Properties predicted by machine learning for real and hypothetical materials (not first-principles results)

K2Zn4Co2Si4O15 (space group Imm2) by ML-r²SCAN+U => bulk modulus 94 GPa
ZnGa3O9 (space group Cc, #9) by ML-r²SCAN => bulk modulus 84 GPa
Ge4TaRh5 (space group P4/mmm) by ML-r²SCAN => bulk modulus 215 GPa
Pd8Pt3Ag (space group P4/mmm, #123) by ML-r²SCAN => bulk modulus 194 GPa